HgCd3Te4 in P-43m, Eu on Hg's site, in the growth that favours it most by ML-r²SCAN+rVV10 with HSE06 band edges (remark: further charges may be stable) → E<sub>form</sub> (E<sub>F</sub> at midgap) 1.33 eV